Estimated by a model fitted to DFT

Formula & Case & Method & Remark & (-1/-2) level measured from the valence band maximum [eV] \\
\hline
sapphire (Al2O3) & Fe occupying one Al site with a single F atom replacing O as its nearest neighbour & ML-estimated HSE06 & shallow levels aren't counted & 7.58 \\